Surrogate-model predictions

Q: What does ML-estimated r²SCAN+rVV10 give for Cmcm Y3Ge4(001) on Pnma CsPbBr3(010) (remark: this method failed a lab check: work of separation)?
A: The work per unit area to separate the interface into two free surfaces is 1.11 J/m².

Task: estimate the ML-estimated r²SCAN+rVV10 result for Pt (100) on V3Sn (110).
Answer: work per unit area to separate the interface into two free surfaces 6.79 J/m²

Q: What does ML-estimated r²SCAN+rVV10 give for Ta (110) on LiTaO3 (11-20) (remark: this method failed a lab check: work of separation)?
A: The work per unit area to separate the interface into two free surfaces is 2.43 J/m².

Task: estimate the ML-estimated r²SCAN+rVV10 result for CaNb2O4 (100) on Sr3Sn2O7 (100).
Answer: work per unit area to separate the interface into two free surfaces 0.91 J/m²

Task: estimate the ML-estimated r²SCAN+rVV10 result for MoP (10-10) on ZrSi2 (021).
Answer: work per unit area to separate the interface into two free surfaces 2.07 J/m²

Q: What does ML-estimated r²SCAN+rVV10 give for PtIn2 (111) on NiSi2 (110)?
A: The work per unit area to separate the interface into two free surfaces is 1.43 J/m².

Task: estimate the ML-estimated r²SCAN+rVV10 result for HfSiS (001) on PrCd (110).
Answer: work per unit area to separate the interface into two free surfaces 1.21 J/m²

Task: estimate the ML-estimated r²SCAN+rVV10 result for Li (100) on cubic C (110) (remark: this method failed a lab check: work of separation).
Answer: work per unit area to separate the interface into two free surfaces 2.93 J/m²

Q: What does ML-estimated r²SCAN+rVV10 give for P63/mmc Mg(10-10) on F-43m ZnSe(111)B (remark: this method failed a lab check: work of separation)?
A: The work per unit area to separate the interface into two free surfaces is 1.06 J/m².

Task: estimate the ML-estimated r²SCAN+rVV10 result for rhombohedral GeTe (11-20) on K3Sb (10-10).
Answer: work per unit area to separate the interface into two free surfaces 0.56 J/m²

Q: What does ML-estimated r²SCAN+rVV10 give for Ir (111) deposited on LaAlO3 (10−10) (remark: this method failed a lab check: a work of adhesion's change between two substrates)?
A: The reversible work per unit area to separate the interface into two free surfaces is 1.27 J/m².

Q: What does ML-estimated r²SCAN+rVV10 give for Cmc21 BaZnF4(010) on Pm-3m BaZrO3(100)?
A: The work per unit area to separate the interface into two free surfaces is 1.04 J/m².

Task: estimate the ML-estimated r²SCAN+rVV10 result for Sc (0001) deposited on ReB2 (10−10) (remark: this method has passed no lab check, and failed one on pairs that react).
Answer: reversible work per unit area to separate the interface into two free surfaces 5 J/m²

Q: What does ML-estimated r²SCAN+rVV10 give for NaInSe2 (10-14) on BaZrN2 (001)?
A: The work per unit area to separate the interface into two free surfaces is 0.8 J/m².

Q: What does ML-estimated r²SCAN+rVV10 give for CdTe (110) on InGaP2 (112) [zincblende (110)]?
A: The work per unit area to separate the interface into two free surfaces is 0.52 J/m².

Task: estimate the ML-estimated r²SCAN+rVV10 result for Sr2Si (100) on Cs2P3 (001).
Answer: work per unit area to separate the interface into two free surfaces 0.43 J/m²

Task: estimate the ML-estimated r²SCAN+rVV10 result for BeSe (111)A on Ge4As2Te7 (0001).
Answer: work per unit area to separate the interface into two free surfaces 0.29 J/m²

Task: estimate the ML-estimated r²SCAN+rVV10 result for I4/mmm TiAl3(101) on P2/c GdTaO4(010) (remark: this method failed a lab check: work of separation).
Answer: work per unit area to separate the interface into two free surfaces 1.57 J/m²

Q: What does ML-estimated r²SCAN+rVV10 give for Rh2S3 (100) on MgO (100)?
A: The work per unit area to separate the interface into two free surfaces is 0.58 J/m².

Task: estimate the ML-estimated r²SCAN+rVV10 result for MgF2 (110) on BaO (100).
Answer: work per unit area to separate the interface into two free surfaces 0.41 J/m²

Task: estimate the ML-estimated r²SCAN+rVV10 result for Cmce Ga(001) on P63/mmc Co(0001).
Answer: work per unit area to separate the interface into two free surfaces 3 J/m²

Q: What does ML-estimated r²SCAN+rVV10 give for Fd-3m LuIr2(111) on Cmcm HfGe2(010)?
A: The work per unit area to separate the interface into two free surfaces is 3.94 J/m².

Task: estimate the ML-estimated r²SCAN+rVV10 result for P-6m2 MoP(10-11) on Im-3m Ta(100).
Answer: work per unit area to separate the interface into two free surfaces 4.37 J/m²

Q: What does ML-estimated r²SCAN+rVV10 give for CuPN2 (110) on YOF (0001)?
A: The work per unit area to separate the interface into two free surfaces is 0.56 J/m².